Q: What does ML-r²SCAN give for a neutral N vacancy in MgBe10Si4N2 (R-3m) (N-rich)?
A: The formation energy is 4.64 eV.

Task: estimate the ML-r²SCAN result for titanium nitride fluoride (No. 156).
Answer: m_h* 0.79 m_0

Q: What does ML-r²SCAN give for the (203) surface of V2O3 (P42/nmc)?
A: The specific surface energy is 1.46 J/m2.

Q: What does ML-r²SCAN+rVV10 give for non-crystalline Sn₀.₅Ge₀.₄₄Ga₀.₀₆O₁.₉₇ (remark: a learned potential made the glass)?
A: The E-modulus is 94 GPa.

Q: What does ML-r²SCAN+rVV10 give for Cs3Rb2Ni16Te24Pd25 (P42/mmc)?
A: The incompressibility is 49.6 GPa.

Task: estimate the ML-HSE06 result for C₁₆H₁₄O₆Hg (No. 4).
Answer: estimated VBM–CBM gap 3.86 eV

Q: What does ML-r²SCAN give for Ca₃ZnAl₃ (No. 12)?
A: The incompressibility is 42.6 GPa.

Q: What does an ML model of a dielectric-dependent hybrid with spin–orbit coupling give for a Na₀.₅K₀.₅NbO₃/SrSnO₃ heterostructure on a (001) SrSnO₃ substrate (remark: this method failed a lab check)?
A: The conduction-band offset (SrSnO₃ minus K₀.₅Na₀.₅NbO₃) is 0.63 eV.

Q: What does ML-DD-RSH-CAM give for N incorporated on the O sublattice in garnet-type Ca₃In₂Si₃O₁₂ (remark: further charges may be stable)?
A: The (0/-) acceptor level above the valence band is 4.51 eV.

Q: What does ML-RPBE give for the (001) surface plane of Pd₂Cu₉Au₂Zn₃Sb₂ (No. 99)?
A: The S adsorption energy (RPBE) is 0.41 eV.

Q: What does ML-HSE06 with spin–orbit coupling give for a Ge₀.₉₀₆₂₅Si₀.₀₉₃₇₅/Ge₀.₅Si₀.₅ heterostructure on a (001) Si₀.₅₉Ge₀.₄₁ substrate (remark: this method failed a lab check)?
A: The valence-band offset (Si₀.₀₉₃₇₅Ge₀.₉₀₆₂₅ minus Si₀.₅Ge₀.₅) is 0.44 eV.

Q: What does ML-RPBE give for the (100) surface plane of SrNiO₂ (No. 139)?
A: The ΔE_OH* (RPBE) is 0.30 eV.

Q: What does ML-HSE06 give for the (102) surface plane of MgAlGa₃GeAs₆ (No. 121) (from the bulk band edges)?
A: The ionization potential (IP) is 5.39 eV.

Q: What does ML-r²SCAN give for a neutral O vacancy in Sr₄CrGaFe₂O₁₀ (No. 194) (oxygen-rich environment)?
A: The formation energy is 4.19 eV.

Task: estimate the ML-r²SCAN result for largely disordered Zr3Tl on amorphous Al2O3 with 2 O/nm² between them (remark: a learned potential made the glass).
Answer: unrelaxed work of separation 3.07 J/m2

Task: estimate the ML-r²SCAN result for a neutral O vacancy in Sr4Gd6Ge2TeO18 (C2) (O-rich).
Answer: formation energy 3.58 eV

Task: estimate the ML-HSE06 result for Ag₆Re₂O₈TeS (No. 4).
Answer: optical dielectric constant 4.94

Task: estimate the ML-r²SCAN result for SbON (No. 14) (evaluated at temperature T = 300 K).
Answer: isotopically pure lattice thermal conductivity 8.0 W/m·K

Task: estimate the ML-r²SCAN+rVV10 with HSE06 band edges result for the interface between Bi(0001) and ilmenite-structured ZnTiO₃(101̄4).
Answer: Schottky barrier Φ_n 1.12 eV

Task: estimate the ML-r²SCAN result for Ba₂Au₃Zn₆ (No. 189).
Answer: Drude plasma frequency 4.11 eV

Task: estimate the ML-r²SCAN+rVV10 result for the (101̄) surface plane of Cr₆InTe₅ (No. 12).
Answer: specific surface energy 0.49 J/m2

Q: What does ML-r²SCAN give for the (103) surface plane of Ca₄Si₄Ir₃Rh (No. 129)?
A: The E_vac − E_F is 3.53 eV.

Q: What does ML-r²SCAN+rVV10 give for Pmc21 AlGaN2(100) [wurtzite (11-20)] on P4mm BaTiO3(110) (remark: this method failed a lab check)?
A: The W_sep is 1.72 J/m2.

Q: What does ML-r²SCAN+rVV10 with HSE06 band edges give for the interface between Bi(0001) and rhombohedral oxyfluoride-structured YOF(0001)?
A: The Schottky barrier Φ_n is 3.09 eV.